According to ML-r2SCAN, amorphous Y47Si38Al15 oxynitride with 27% N (remark: a learned potential made the glass) has a predicted gap with tail states of 3.5 eV.